These calculated values have been blurred a little, so none is exact

| compound | symmetry | system | method | remark | result |
|---|---|---|---|---|---|
| InP | F-43m | Li migration by the interstitial mechanism, zinc-blende, charge +1 | approximate r²SCAN | - | migration barrier (in all three dimensions) 0.72 eV |
| Y2O3 | Ia-3 | As migration by the interstitial mechanism, bixbyite, charge +3 | approximate r²SCAN | - | migration barrier (in all three dimensions) 2.1 eV |
| rhombohedral AlLaO3 | - | H interstitial migration, charge state -1 | approximate r²SCAN | - | migration barrier (within the (0 0 1) plane) 1.06 eV |
| zincblende AsGa | - | Ru interstitial migration, charge state 0, unpaired electrons: 2 | approximate HSE | The search reached its limit of time before it had tried every likely hop, so a lower path is likelier than usual | migration barrier (in all three dimensions) 0.68 eV |
| polar orthorhombic HfO2 | - | vanadium interstitial migration, charge state +2, unpaired electrons: 3 | approximate HSE | r2SCAN's barrier changed by +0.32 eV from the smaller supercell to the larger, so it may not be converged in the cell's size | migration barrier (along [0 0 1]) 3.05 eV |
| ZrN | Fm-3m | Ag migration by the vacancy mechanism, rock-salt, on Zr's site, paired with a vacancy of Zr | approximate r²SCAN | - | migration barrier (in all three dimensions) 3.09 eV |
| fcc Pt | - | H interstitial migration | approximate r²SCAN | - | migration barrier (in all three dimensions) 0.03 eV |
| hexagonal La2O3 | - | Mn interstitial migration, charge state +2, unpaired electrons: 5 | approximate r²SCAN | The lowest form's or the saddle's largest moves, in the smaller cell and then in HSE06, add up to over 0.8 Å, so HSE06's value is less sure | migration barrier (within the (0 0 1) plane) 0.48 eV |
| SiC | F-43m | K migration by the interstitial mechanism, 3C, charge +1, unpaired electrons: 2 | approximate r²SCAN | If the spin changes on the way, to 0 unpaired electrons, the barrier in r2SCAN could be as low as 1.42 eV; If the spin changes on the way, to 0 unpaired electrons, the barrier in HSE06 could be as low as 1.24 eV | migration barrier (in all three dimensions) 1.26 eV |
| zincblende SZn | - | Cu interstitial migration, charge state +1 | approximate HSE | - | migration barrier (in all three dimensions) 0.5 eV |
| α-quartz GeO2 | - | diffusion of the C(O)-V(O) complex, charge state 0, unpaired electrons: 2 | approximate r²SCAN | - | migration barrier (in all three dimensions) 2.74 eV |
| MgO | Fm-3m | Li migration by the interstitial mechanism, rock-salt, charge +1 | approximate r²SCAN | - | migration barrier (in all three dimensions) 1.79 eV |